compound; symmetry; case; functional; remark; result
Ga; P6₃/mmc, #194; zirconium dissolved at low concentration; ML-r2SCAN; -; enthalpy of solution from the pure element -1.13 eV
In₄SnS₈ (indium tin sulfide); R3m, #160; -; ML-HSE06; -; predicted bandgap energy 1.23 eV
GaAs/AlₓGa₁₋ₓAs (x = 0.4375) heterojunction, (001) orientation, at the in-plane lattice constant of AlAs₀.₆₂₅P₀.₃₇₅; -; -; ML-HSE06 + spin-orbit coupling; this method failed a lab check; barrier height for holes going from the first layer to the second layer 0.26 eV
Ba₃Sn₂Te₆ (barium tin telluride); R3̄c, #167; Hᵢ; an ML model of the study of a defect (r2SCAN, against HSE06's band edges, with one trapped carrier's self-interaction removed); further charges may be stable; E_f(defect) at EF = (EV + EC)/2 for the most favorable chemical potentials 1.40 eV
non-crystalline Si₇Sb₄₃Se₅₀ (at.%); -; -; ML-HSE06; a learned potential made the glass; predicted band gap Eg excluding band-tail states 1.73 eV
MgO₂H₂(0001)/Li₂O(111) stack, coincidence cell 2; -; -; ML-r2SCAN+rVV10 with HSE06 band edges; -; barrier height for holes going from the film to the substrate -1.47 eV
MgV2O6; C2/m; Ti on V's site; an ML model of the study of a defect (r2SCAN, against HSE06's band edges); further charges may be stable; E_f(defect) at EF = (EV + EC)/2 for the most favorable chemical potentials 1.86 eV
HfB2 on Si(111), with segregated Ag; -; -; ML-r2SCAN; -; interfacial energy γ 1.92 J m-2
Na₃YF₆ (sodium yttrium fluoride); Pm, #6; -; ML-r2SCAN; -; hole mass 10.7 mₑ
La-Al-Ga-Cu compound LaAl₃GaCu; Cmcm, #63; -; ML-r2SCAN; -; enthalpy of formation -0.41 eV atom⁻¹
PdN (palladium nitride); Pmmn, #59; (101) surface plane; ML-r2SCAN+U; -; surface energy γ 0.75 J m-2
interface between Ca₂In and ZnO(0001); -; -; ML-r2SCAN with HSE06 band edges; this method failed a lab check; electron injection barrier -0.19 eV